Approximate values from a learned model for known or invented materials.

BaZn2WO6 (I4/mmm) by ML-r2SCAN meta-GGA → electron effective mass m* 1.1 m_e
Y4PtSe3(130) surface (Fmmm) by ML-r2SCAN meta-GGA → workfunction 3.0 eV
Sc2S3 (P-1), Zr on Sc's site by ML-HSE06 hybrid DFT (remark: further charges may be stable) → transition level ε(0/+1) measured from the VBM 2.1 eV
Rb3CaLuGeTe3O13 (P-1), temp. 300 K by ML-r2SCAN meta-GGA → κ_lat without phonon-isotope scattering 1.2 W/(m K)
B11H9Ga3 (P-1) by ML-r²SCAN+rVV10 → electron effective mass m* 1.8 m_e
MnFeCoSn (F-43m) by ML-r2SCAN meta-GGA → average linear thermal expansivity at T = 300 K 15 10⁻⁶/K
InAlSb2 (P-4m2), Al migration by the vacancy mechanism, charge: 3, path: the easiest by ML-HSE06 on a learned potential's paths → E_m 1.8 eV
LiTlReCl6 (P-31c) by ML-r²SCAN+rVV10 → shear modulus 9 GPa
Ti2V3ZnN6 (Pmn21) by ML-r2SCAN meta-GGA → shear modulus 168 GPa
amorphous 53.8Ta2O5·16.9BaO·15.4GeO2·13.8TiO2 by ML-r²SCAN+rVV10 (remark: a learned potential made the glass) → tensile modulus 83 GPa
amorphous Si0.55Al0.45O1.269N0.337 by ML-r2SCAN meta-GGA (remark: a learned potential made the glass) → formation energy -2.5 eV atom⁻¹
amorphous Ge40As23Te37 by ML-r²SCAN with HSE06's shift (remark: a learned potential made the glass; this method failed a lab check) → estimated Tauc-plot optical bandgap 0.4 eV
AlSb(001)–TiAl interface by ML-r2SCAN meta-GGA → specific interface energy γ_i 0.9 J/m²
Al2SeO6 (P321) by ML-r2SCAN meta-GGA → effective mass (holes) 5 m_e
Si(111)–TaAl3 interface by ML-r²SCAN with HSE06 band edges (remark: this method failed a lab check) → Schottky barrier to the conduction band 0.5 eV
Ti3Pd5 (P4/mmm) by ML-r2SCAN meta-GGA → K_0 173 GPa